Surrogate-model predictions

crystal	space group	case	theory	binding energy associated with Nb_Si(+1) + Y_Si(-1) → Nb_Si–Y_Si(0) [eV]
α-quartz SiO2	P3221	Nb on Si's site next to Y on Si's site	ML-estimated HSE06	1.33